Estimates, from a fitted model

For each compound: ML-estimated band gap [eV]; ML-estimated formation enthalpy [eV/atom]; ML-estimated highest phonon frequency ω_max [cm⁻¹]
Cu2NiGeTe4: 0.58 -0.17 240
TlLaSiO4: 4.15 -2.9 940
Zn0.59Fe0.41S (P63mc, hexagonal): 2.15 -0.8 360
Sc2SrB4O10 (P-1, triclinic): 5.79 -3.2 1400
BeGa2GeO6: 5.39 -2.3 980
Dy2ZrS5: 1.58 -2.1 380
Te0.95O0.05: 0.41 -0.06 250
Bi2Te1.25Se1.75: 0.25 -0.23 160
RbInS0.4Te1.6: 1.95 -0.9 280
CoAl0.66Ga0.34Cl4: 3.23 -1.4 500
KFe0.25B5.42 (Pm-3m): 1.36 -0.19 1100
In0.01Al0.99Sb: 1.68 -0.25 330
LaZnO3: 3.47 -2.7 650
K3NaSn3Te8: 1.16 -0.64 220
MoSe1.82S0.0128Te0.1472: 1.42 -0.73 370
TlPb0.97Pd0.03I3: 2.08 -0.63 110
SnTe0.97S0.03: 0.23 -0.31 55
GaP0.82Sb0.18: 1.80 -0.44 370
InAs0.93N0.07: 0.34 -0.24 330
Lu0.9Pr0.1VO4: 3.67 -3.1 900
CuZrEuSe3: 1.05 -1.5 220
MoS7Pb2Se: 1.42 -0.40 540
GaSb0.96P0.04: 0.70 -0.22 290
OsBiSe (P21/c, monoclinic): 0.32 -0.12 270
Ba2As1.41Bi0.59S5: 1.71 -1.2 400
YNa0.05Ag0.95HfS4: 1.97 -1.7 360
Nd2Be3Si6O18: 7.71 -3.3 1200
InGeS3: 2.20 -0.61 410
La2CoIr0.87Ti0.13O6: 0.33 -2.6 650
BaI2O8: 3.54 -0.9 860
Nd2Pr4O9: 4.12 -3.7 510
Cr5V3Ba2O18: 1.78 -2.6 910